Approximate values: calculated results with some random noise added.

In the case of the As-for-Si substitution at plane 4, site 1 (4-fold coordinated by Si) in wide sample 8 of the a-Ti0.50Si0.50-on-Si contact, the segregation energy relative to the bulk from approximate r2SCAN (VASP, relaxed) is -0.58 eV.
Approximate HSE06+SOC | B for Si in plane 3 (site 2, with 4 Si as neighbours) at a contact of amorphous Ni0.50Si0.50 on Si, sample 3 | segregation energy relative to the bulk | -0.2 eV
The entry for Sb for Si in plane 2 (site 3, with 1 Ti, 3 Ge and 1 Si as neighbours) at a contact of amorphous Ti0.33(Si,Ge)0.67 on Si0.5Ge0.5, sample 4 records the approximate HSE06+SOC segregation energy relative to the bulk as -0.52 eV.
Here the segregation energy relative to the bulk for substitutional P on Si site 2 (2 Ge and 2 Si neighbors) in layer 2 of the a-Ti0.50(Si,Ge)0.50/Si0.5Ge0.5 interface (sample 12) is given by approximate r2SCAN (Ansatz, on VASP's structure) as -0.41 eV.
With exchange and correlation described by approximate r2SCAN (VASP, unrelaxed), the segregation energy relative to the bulk for S replacing Si in atomic plane 1 of the interface between amorphous Ti0.50Si0.50 and Si (site 7, coordinated to 4 Ti and 3 Si, wide sample 1) is about -1.28 eV.
The approximate HSE06 (VASP, unrelaxed, k points: 2) value of the segregation energy relative to the bulk for substitutional P on Si site 1 (2 Ge and 2 Si neighbors) in layer 1 of the a-Ti0.33(Si,Ge)0.67/Si0.5Ge0.5 interface (sample 2) is about -0.78 eV.
Turning to the boron dopant replacing silicon at site 1 of atomic plane 4 (coordinated by 4 Si) at the interface between silicon and amorphous Pt0.50Si0.50, sample 3, the approximate r2SCAN (VASP, relaxed) segregation energy relative to the bulk amounts to about 0.0 eV.
Within approximate r2SCAN (Ansatz, unrelaxed), the segregation energy relative to the bulk for P for Si in plane 4 (site 1, with 1 Ge and 3 Si as neighbours) at a contact of amorphous Ti0.50(Si,Ge)0.50 on Si0.5Ge0.5, sample 4 comes to about -0.31 eV.
The short answer is that the approximate r2SCAN (VASP, relaxed) segregation energy relative to the bulk for the C impurity occupying Si site 1 in atomic plane 1 of an amorphous Ti0.50(Si,Ge)0.50 contact to Si0.5Ge0.5 (sample 2, neighbouring atoms: 3 Ti, 2 Ge and 1 Si) is -0.79 eV.
Modelling Ga for Si in plane 4 (site 1, with 1 Ge and 3 Si as neighbours) at a contact of amorphous Ti0.50(Si,Ge)0.50 on Si0.5Ge0.5, sample 3 with approximate r2SCAN (VASP, relaxed), one finds that the segregation energy relative to the bulk is 0.00 eV.
The table lists the approximate r2SCAN (Ansatz, unrelaxed) segregation energy relative to the bulk for the B dopant in a void of the amorphous Ti0.50(Si,Ge)0.50 contact layer on Si0.5Ge0.5 (sample 12, site 2, no neighboring atoms) as 1.73 eV.
